Predictions of a model fitted to DFT:

With ML-DFT-r2SCAN, we obtain for orthorhombic CsLi2Ag6As3S12 in #31 (remark: without LO-TO splitting) a highest-frequency Γ mode without LO–TO splitting of 438 1/cm. Calculations on (Al2O3)0.73(P2O5)0.27 glass with ML-r2SCAN with HSE06's shift (remark: a learned potential made the glass; this method failed a lab check) yield a predicted optical band gap (Tauc) of 6.4 eV.